Learned estimates of DFT results for real and hypothetical materials (not calculations):

compound, space group, case, theory, remark, result
amorphous Mn78La15Mg7 oxide, -, -, ML-HSE06, a learned potential made the glass, predicted electronic gap counting tail states 3.7 eV
Ba5Ag2As2S, #12, "S-site F (F_S), in the growth that favours it most", ML-r2SCAN with HSE06 band edges, further charges may be stable, formation energy with the Fermi level at midgap 0.8 eV
"monoclinic HfO2 (10-1)/tetragonal K2PtCl4 (001) interface, fit 2", -, -, ML-r2SCAN+rVV10 with HSE06 band edges, -, band offset VBM(HfO2) − VBM(K2PtCl4) -1.1 eV
BeSe, #216, Se interstitial (Se_i), ML-r2SCAN with HSE06 band edges, further charges may be stable, charge-state transition level (1+/0) referenced to the VBM 0.6 eV
oP10-CrB4 (001) with a X1-La2SiO5 (100) overlayer, -, -, ML-r2SCAN+rVV10, this method failed a lab check, work of separation 1.4 J/m²
Ti3Be4Cd6Te14Se2, #2, -, ML-r2SCAN+rVV10, -, predicted energy band gap 0.8 eV
La2BeC2, #139, (102) surface plane, ML-r2SCAN+rVV10, -, WF 2.5 eV
amorphous Ga31W26S43, -, -, ML-r2SCAN, a learned potential made the glass, static relative permittivity εr 15
crystalline V3Ta on amorphous Al2O3 with 4.5 O/nm² between them, -, -, ML-r2SCAN, a learned potential made the glass; this method failed a lab check, "Φm,eff 4.0 eV"
Sr8CoFe6RhO24, #123, "neutral vacancy on the O sublattice (V_O), O-rich", ML-r2SCAN, -, formation energy E_f 0.5 eV
a-Sn0.82Al0.18Ox, -, -, ML-r2SCAN, a learned potential made the glass, static relative permittivity εr 14
LaGa2–Cd2SeTe (110) interface, -, -, ML-r2SCAN with HSE06 band edges, this method failed a lab check, n-type barrier height -0.3 eV
K4Rb2Li3Lu3As6, #2, -, ML-r2SCAN+rVV10, -, incompressibility 25 GPa
Ni5Ge3, I4/mcm, (321) surface, ML-r2SCAN, -, E_surf 1.3 J/m²
"Sr0.5Pb0.5SnO3/Ba0.5Pb0.5SnO3 heterostructure, pseudomorphic on KNbO3(001)", -, -, an ML model of a dielectric-dependent hybrid + spin-orbit coupling, this method failed a lab check, band offset CBM(Ba0.5Pb0.5SnO3) − CBM(Sr0.5Pb0.5SnO3) -0.6 eV
C8H13I2NO, #4, (10-1) surface plane, ML-r2SCAN, -, ionization energy 5.5 eV
LaPd5–In2AsP (001) interface, -, -, ML-r2SCAN, -, interfacial energy γ -0.3 J/m²
SmOF, #166, O-site N (N_O), ML-r2SCAN with HSE06 band edges, further charges may be stable; 4f levels left out, charge-state transition level (0/1-) referenced to the VBM 2.3 eV
amorphous hafnium lanthanum titanium oxynitride (Hf0.65La0.22Ti0.13O1.398N0.328), -, -, ML-r2SCAN with HSE06's shift, a learned potential made the glass; this method failed a lab check, predicted band gap energy by the Tauc method 3.6 eV
VRh7, #225, -, ML-r2SCAN, -, incompressibility 278 GPa
Ca5Pd4Ag, #123, "pair of Ag_Pd and Pd_Ag antisite defects, charge: 0", ML-r2SCAN, -, defect formation energy E_form of a closely spaced antisite pair -0.1 eV
CsPt2Bi2, #12, "pair of Bi_Pt and Pt_Bi antisite defects, charge: 0", ML-r2SCAN+rVV10, -, defect formation energy E_form of a closely spaced antisite pair 1.8 eV
ullmannite-type BiIrSe, -, Se-site Br (Br_Se), ML-HSE06, further charges may be stable, charge-state transition level (1+/0) referenced to the VBM 1.2 eV
Ba4YLu6V3O22, P21/m, -, ML-r2SCAN, -, εs 21
amorphous hafnium lanthanum lutetium oxynitride (Hf0.77La0.16Lu0.07O0.809N0.717), -, -, ML-r2SCAN+rVV10, a learned potential made the glass, per-atom formation energy -2.8 eV/atom
LaAg2TlAl, #119, -, ML-r2SCAN, -, plasma energy 4.9 eV
CaSiO3, #221, (211) surface plane, ML-r2SCAN, -, ionization energy 6.8 eV
Nb3Co/amorphous SiO2 gate stack, -, -, ML-r2SCAN, a learned potential made the glass, unrelaxed interfacial separation energy per unit area 2.1 J/m²
Pnma GeS(100) on R-3 MgPSe3(0001), -, -, ML-r2SCAN+rVV10 with HSE06 band edges, -, band offset VBM(GeS) − VBM(MgPSe3) 1.5 eV
TaCoO(AsO4), #15, "(110) surface plane, from the bulk band edges", ML-HSE06, -, ionization energy 7.0 eV
"ZnCdSe (Zn content 18.75%)/ZnMgSe (Zn content 18.75%) heterostructure, pseudomorphic on InP(001)", -, -, ML-HSE06 + spin-orbit coupling, this method failed a lab check, band offset CBM(Zn0.1875Mg0.8125Se) − CBM(Zn0.1875Cd0.8125Se) 1.0 eV
TiCrGeC, #164, -, ML-r2SCAN, -, predicted energy band gap 0.0 eV